Within ML-HSE06 + spin-orbit coupling, In0.875Al0.125As/In0.75Al0.25P on GaAs(001) (remark: this method failed a lab check) is found to have a valence band offset of In0.875Al0.125As with respect to In0.75Al0.25P of 0.7 eV.
Within ML-DFT (r2SCAN), Ge1 N4 Sr4 (10-1) (P21/c) is found to have a surface energy per unit area of 0.8 J m⁻².
A native S interstitial in indium lead sulfide In2Pb2S7 (P1) (in the growth that favours it most) was studied in ML-r²SCAN with HSE06 band edges (remark: further charges may be stable), where its defect formation energy at mid-gap equals 0.5 eV.
The (110) surface of TaNb2O6 (P-421m) was studied in ML-DFT (r2SCAN), where its E_vac − E_F equals 3.8 eV.
the gallium molybdenum oxide Ga2MoO6 (C2/c) was studied in ML-DFT (r2SCAN), where its hole eff. mass equals 3 m₀.
Within ML-r²SCAN+rVV10 with HSE06 band edges, SrTiO3(110) [Pm-3m]/Ga2O3(01-12) [R-3c] is found to have a valence band offset of SrTiO3 with respect to Ga2O3 of 0.6 eV.
Within ML-hybrid DFT (HSE06), intermetallic YVNi2Sn2 (Cc) is found to have a predicted E_g of 0.6 eV.
Within ML-r²SCAN+rVV10 with HSE06 band edges, Fdd2 Ba3P4(010) on I-42d CdSnAs2(100) is found to have a valence band offset of Ba3P4 with respect to CdSnAs2 of 0.0 eV.